{"compound": "(40-1)-oriented CaNi3P2 surface", "space_group": "C2/m", "method": "ML-r²SCAN", "work function [eV]": 3.78}
{"compound": "ZnHgAs4S12", "space_group": "P63/mmc", "method": "ML-r2SCAN+rVV10, averaged at 300 K", "mean hole mass [mₑ]": 1.78}
{"compound": "MgS/In0.3125Al0.6875As heterostructure (substrate: InP(001))", "method": "ML-HSE06+SOC", "remark": "this method failed a lab check", "electron barrier from the first layer into the second [eV]": -0.27}
{"compound": "In0.6875Ga0.3125As/AlAs0.75Sb0.25 heterostructure (substrate: InP(001))", "method": "ML-HSE06+SOC", "remark": "this method failed a lab check", "hole barrier from the first layer into the second [eV]": 0.21}
{"compound": "NaZnN", "space_group": "P4/nmm", "system": "antisite zinc on the nitrogen sublattice", "method": "ML-r2SCAN with HSE06 band edges", "remark": "further charges may be stable", "transition level above valence band (+1/0) [eV]": 1.14}
{"compound": "Nb2Si", "space_group": "I-43m", "method": "ML-r²SCAN", "predicted band gap [eV]": 0.00}
{"compound": "In0.4375Ga0.5625As/Cd0.8125Mg0.1875S0.5625Se0.4375 on GaAs(110)", "method": "ML-HSE06+SOC", "remark": "this method failed a lab check", "electron barrier from the first layer into the second [eV]": -0.08}
{"compound": "TiN(001) on LaOBr(001) (matlockite structure)", "method": "ML-r2SCAN+rVV10 with HSE06 band edges", "electron barrier [eV]": 0.48}
{"compound": "PtTi11O24", "space_group": "Cm", "method": "ML-r²SCAN", "energy of formation [eV/atom]": -3.08}
{"compound": "Sc3Au2Zn", "space_group": "P4/mmm", "method": "ML-r²SCAN", "energy of formation [eV/atom]": -0.72}
{"compound": "(0001)-oriented YMo(BO3)2 surface", "space_group": "R-3", "method": "ML-r²SCAN", "surface energy [J/m2]": 1.51}
{"compound": "BaY2Sc3W18", "space_group": "P6/mmm", "method": "ML-r²SCAN", "shear modulus [GPa]": 67}
{"compound": "BaS9", "space_group": "P1", "method": "ML-r²SCAN", "shear modulus [GPa]": 5.2}
{"compound": "Li2Fe3N3", "space_group": "P1", "system": "neutral nitrogen vacancy, N-rich", "method": "ML-r²SCAN", "defect formation energy [eV]": 1.46}
{"compound": "Ba2Mg7Co6Ge6", "space_group": "C2/m", "method": "ML-r²SCAN", "predicted band gap [eV]": 0.00}
{"compound": "a-SiO2–HfV interface", "method": "ML-r²SCAN", "remark": "a learned potential made the glass; this method failed a lab check", "effective work function [eV]": 3.66}